Surrogate-model predictions

## K(110) on ZrC(110) (rock salt structure)
surrogate r2SCAN+rVV10 results
remark: this method has passed no lab check, and failed one on pairs that react
work of separation: 1 J/m²